{"formula": "F-43m ZnS(100) on Pnma GeS(100)", "xc": "ML-r2SCAN+rVV10 with HSE06 band edges", "valence band step from GeS to ZnS [eV]": -0.55}
{"formula": "film of K2PtCl6 (100) on Ge2As2Te5 (0001)", "xc": "ML-r2SCAN+rVV10 with HSE06 band edges", "valence band step from Ge2As2Te5 to K2PtCl6 [eV]": -1.99}
{"formula": "TiV2O7", "sg": "R-3", "xc": "ML-r2SCAN+U", "high-frequency dielectric constant": 4.87}
{"formula": "Si–Zr–O–N glass (27.4 at.% Si, 10.1 at.% Zr, 37.5 at.% O and 25 at.% N)", "xc": "ML-r2SCAN+rVV10", "remark": "a learned potential made the glass", "density ρ [g/cm³]": 3.47}
{"formula": "PdPtZn4", "sg": "C2/m", "xc": "ML-r²SCAN", "ωp [eV]": 7.40}
{"formula": "lisiguangite (BiCuPtS3)", "case": "Zn at the Cu position", "xc": "ML-DD-RSH-CAM", "remark": "further charges may be stable", "E(1+/0) - E_VBM [eV]": 1.30}
{"formula": "MoTe2 monolayer supported on Cu3Au (111)", "xc": "ML-r2SCAN+rVV10 with HSE06 band edges", "remark": "this method failed a lab check", "n-type Schottky barrier height [eV]": 0.54}
{"formula": "a-Al2O3 with a crystalline TiIrN2 overlayer", "xc": "ML-r²SCAN", "remark": "a learned potential made the glass; this method failed a lab check", "eWF [eV]": 4.15}
{"formula": "amorphous Zn42Si27W23Se8 oxide", "xc": "ML-r2SCAN+rVV10", "remark": "a learned potential made the glass", "formation energy [eV per atom]": -2.19}
{"formula": "OsP2 (010) deposited on Na (111)", "xc": "ML-r2SCAN+rVV10", "remark": "this method failed a lab check", "work of separation (WoS) [J/m²]": 1.34}
{"formula": "Pa-3 MgSe2(100) on P-3m1 ThCu2P2(0001)", "xc": "ML-r2SCAN+rVV10 with HSE06 band edges", "valence band step from ThCu2P2 to MgSe2 [eV]": -1.03}
{"formula": "amorphous Si67B19In14 oxide", "xc": "ML-r2SCAN+rVV10", "remark": "a learned potential made the glass", "density ρ [g/cm³]": 2.72}